Surrogate-model predictions for possibly hypothetical materials (not first-principles results)

When a-GeSbSe (atomic ratio Ge:Sb:Se = 9:47:44) is calculated with ML-r²SCAN+rVV10 (remark: a learned potential made the glass), the formation energy per atom (E_form) is -0.08 eV per atom. When LaOF(100) [P4/nmm]/Ga₂AsP(100) [P4̄m2] [zincblende (110)] is calculated with ML-r²SCAN+rVV10 (remark: this method failed a lab check), the ideal work of separation (W_sep) is 1.41 J/m^2.